Machine-learning estimates, not calculations

Calculations on a film of cubic HfC(100) on cubic Ca3SnO(110) with estimated r2SCAN+rVV10 (remark: this method failed a lab check: work of separation) yield a work of separation of 0.9 J/m².
With estimated r2SCAN+rVV10, we obtain for Pm-3m ScAl3(100) on R-3m CuAlO2(01-12) (remark: this method failed a lab check: work of separation) a work of separation of 1.7 J/m².
With estimated r2SCAN+rVV10, we obtain for a film of loellingite FeAs2(001) on rhombohedral B6P(0001) a work of separation of 3.3 J/m².
With estimated r2SCAN+rVV10, we obtain for a film of fcc Co(111) on orthorhombic YBO3(100) (remark: this method failed a lab check: work of separation) a work of separation of 1.2 J/m².
Calculations on In(101) bonded to O-terminated PdCoO2(0001) with estimated r2SCAN+rVV10 (remark: this method has passed no lab check, and failed one on pairs that react) yield a work of separation of 2.8 J/m².
With estimated r2SCAN+rVV10, we obtain for a film of orthorhombic TiSi(001) on orthorhombic RuSb2(110) (remark: this method failed a lab check: work of separation) a work of separation of 1.5 J/m².
Calculations on P-3m1 Ba5Nb4O15(0001) on P63/mmc ScAl3C3(0001) with estimated r2SCAN+rVV10 yield a work of separation of 1.8 J/m².
With estimated r2SCAN+rVV10, we obtain for CoAl(110) bonded to MoN(0001) (remark: this method has passed no lab check, and failed one on pairs that react) a work of separation of 3.5 J/m².
Calculations on Fm-3m AcH2(111) on Fm-3m Co2FeAl(110) with estimated r2SCAN+rVV10 yield a work of separation of 2.1 J/m².
Calculations on a film of hexagonal Ni3N(0001) on cubic Si(110) with estimated r2SCAN+rVV10 (remark: this method failed a lab check: work of separation) yield a work of separation of 4 J/m².
With estimated r2SCAN+rVV10, we obtain for a film of orthorhombic ScSi(010) on tetragonal Ta2Si(211) a work of separation of 3 J/m².
Calculations on a film of orthorhombic CaAg(001) on zircon-type NbBO4(100) with estimated r2SCAN+rVV10 (remark: this method failed a lab check: work of separation) yield a work of separation of 1.8 J/m².
With estimated r2SCAN+rVV10, we obtain for a film of hexagonal Ru7B3(0001) on rhombohedral Sb2Te3(0001) (remark: this method failed a lab check: work of separation) a work of separation of 2.7 J/m².
With estimated r2SCAN+rVV10, we obtain for a film of tetragonal CoGa3(001) on cubic NaBr(100) (remark: this method failed a lab check: work of separation) a work of separation of 0.4 J/m².
With estimated r2SCAN+rVV10, we obtain for Ca(001) bonded to polar orthorhombic hafnia-structured ZrO2(110) (remark: this method failed a lab check: a work of adhesion's change between two substrates) a work of separation of 1.7 J/m².
With estimated r2SCAN+rVV10, we obtain for a film of cubic AgCl(100) on rhombohedral Ba3Nb2O8(01-12) a work of separation of 0.7 J/m².
Calculations on P63/mmc Ti2GaC(0001) on Fm-3m InTe(110) with estimated r2SCAN+rVV10 yield a work of separation of 2.9 J/m².
With estimated r2SCAN+rVV10, we obtain for a film of rhombohedral PdCoO2(01-12) on orthorhombic BiInO3(010) (remark: this method failed a lab check: work of separation) a work of separation of 1.9 J/m².
With estimated r2SCAN+rVV10, we obtain for a film of cubic PbSe(100) on antiperovskite Na3OCl(110) a work of separation of 0.6 J/m².
Calculations on Pm-3m TiRe(110) on Fm-3m HgPo(100) with estimated r2SCAN+rVV10 yield a work of separation of 2.7 J/m².
With estimated r2SCAN+rVV10, we obtain for a film of orthorhombic YGe(111) on tetragonal Pd4Se(110) a work of separation of 3.4 J/m².
Calculations on a film of bcc W(100) on tetragonal CoSn2(100) with estimated r2SCAN+rVV10 yield a work of separation of 3.3 J/m².
Calculations on P-6m2 TaN(10-10) on I4/mmm In(101) with estimated r2SCAN+rVV10 yield a work of separation of 1 J/m².
Calculations on a film of CrB-type TaB(001) on rock-salt PaN(100) with estimated r2SCAN+rVV10 yield a work of separation of 2.8 J/m².